Properties predicted by machine learning for known or invented materials

ML-r²SCAN run on Fe5Pd6Li [Immm] finished: min. plasma freq. = 5.18 eV
ML-r²SCAN run on RuIrO4 [I41md] finished: min. plasma freq. = 1.83 eV
ML-r²SCAN run on Ta3VCrBC2 [R3m] finished: min. plasma freq. = 2.48 eV
ML-r²SCAN run on Mg24Mn3Ni15AgPt5 [Cmm2] finished: min. plasma freq. = 3.41 eV
ML-r²SCAN run on Ti2HfZr9 [P4/mmm] finished: min. plasma freq. = 3.72 eV
ML-r²SCAN run on Zr3BiGa3 [C2/m] finished: min. plasma freq. = 1.89 eV
ML-r²SCAN run on CaSb2Fe9 [R-3m] finished: min. plasma freq. = 2.91 eV
ML-r²SCAN run on Ti3Ni2Cu2P4 [Pm] finished: min. plasma freq. = 1.44 eV
ML-r²SCAN run on RuRh3P2 [Pmc21] finished: min. plasma freq. = 1.96 eV
ML-r²SCAN run on La6Ti6V2Cu3N9 [Cmm2] finished: min. plasma freq. = 1.10 eV
ML-r²SCAN run on BaGaIn2 [P4/mmm] finished: min. plasma freq. = 4.40 eV
ML-r²SCAN run on Mn2FeAl3 [P-3m1] finished: min. plasma freq. = 2.84 eV
ML-r²SCAN run on BaMg12Zr3Al3Fe2Au7 [I4/mmm] finished: min. plasma freq. = 1.59 eV
ML-r²SCAN run on SbCa2Au3 [P4] finished: min. plasma freq. = 3.07 eV
ML-r²SCAN run on MgCoPd6 [P4/mmm] finished: min. plasma freq. = 4.84 eV
ML-r²SCAN run on Co2NiGa4 [R-3m] finished: min. plasma freq. = 2.81 eV
ML-r²SCAN run on AuAgPt3 [P21/m] finished: min. plasma freq. = 3.29 eV
ML-r²SCAN run on YNbPt4 [Pmma] finished: min. plasma freq. = 2.33 eV
ML-r²SCAN run on Ni2Pd9Zn [P4/mmm] finished: min. plasma freq. = 4.64 eV
ML-r²SCAN run on La2FeNiB4Ru2 [Cmm2] finished: min. plasma freq. = 1.70 eV
ML-r²SCAN run on La3AlN2 [Pm] finished: min. plasma freq. = 1.27 eV
ML-r²SCAN run on HfP3 [Pnma] finished: min. plasma freq. = 1.91 eV
ML-r²SCAN run on Sc3Ru3Ga2B [P-62m] finished: min. plasma freq. = 1.76 eV
ML-r²SCAN run on Mg4Au2Cu [Cmmm] finished: min. plasma freq. = 5.84 eV
ML-r²SCAN+U run on CePa3O8 [Cmmm] finished: min. plasma freq. = 0.40 eV
ML-r²SCAN run on Cu3AgZn4 [P4/mmm] finished: min. plasma freq. = 8.54 eV
ML-r²SCAN run on Pt7InSi2 [I4/mmm] finished: min. plasma freq. = 4.11 eV
ML-r²SCAN run on Ba3RhIn [P312] finished: min. plasma freq. = 1.39 eV
ML-r²SCAN+rVV10 run on Ba2AsTe4 [P21/m] finished: min. plasma freq. = 0.23 eV
ML-r²SCAN run on Y2MgRh [P4/mmm] finished: min. plasma freq. = 3.89 eV
ML-r²SCAN run on V5W4Cr [P4/mmm] finished: min. plasma freq. = 5.37 eV
ML-r²SCAN run on Ca2Bi7 [P-3m1] finished: min. plasma freq. = 3.29 eV